These calculated values have been blurred a little, so none is exact.

System: P41212 SiO2(001) on Fm-3m NaI(100); functional: approximate r²SCAN+rVV10 with HSE06 band edges; band offset VBM(film) − VBM(substrate): -2.76 eV.
Applied to rhombohedral BaTiF6 (01-12) grown on rhombohedral GaF3 (10-14), approximate r²SCAN+rVV10 gives the work of separation per unit area as 0.71 J m-2.
Turning to rhombohedral Bi (01-12) grown on orthorhombic Cu3PSe4 (110) (remark: this method failed a lab check: work of separation), the approximate r²SCAN+rVV10 work of separation per unit area amounts to 0.44 J m-2.
At the approximate HSE06 level, the partition energy E_part (in In0.5Al0.5P − in In0.5Ga0.5P) for Mg substituting for Al, Ga or In at the In0.5Al0.5P/In0.5Ga0.5P(001) interface (1.55×10¹⁴ atoms/cm²) is 0.1 eV.
Turning to the β-AlIn0.25Ga0.75O3/β-Al0.25In0.25Ga1.5O3 heterojunction on β-Ga2O3(001) (remark: this method failed a lab check: barrier for holes), the approximate dielectric-dependent hybrid with spin–orbit coupling band offset VBM(first layer) − VBM(second layer) amounts to about 0.0 eV.
Property: segregation energy from bulk GaAs; system: S substituting for As or P at the In0.5Ga0.5P/GaAs(001) interface (1.56×10¹⁴ atoms/cm²); approximate HSE06 value: about -0.1 eV.
The approximate r²SCAN value of the grain boundary segregation free energy for the Cr impurity in Ag at T = 500 K is about -0.04 eV.
The binding energy Eb (neutral defects, positive means attraction) that approximate HSE06 assigns to a pair made of substitutional C on the O site and substitutional In on the Hf site in monoclinic HfO2 is 3.14 eV.
Question: For tetragonal HgCdTe2 (100) [zincblende (110)] with a cubic Si (110) overlayer, what is the band offset CBM(film) − CBM(substrate) in approximate r²SCAN+rVV10 with HSE06 band edges? Answer: about 1.12 eV.
